Surrogate-model predictions

ML-HSE06 gives interstitial Fe next to interstitial Ni in silicon a pair binding energy for a Fermi level at the conduction band's bottom of 0.18 eV.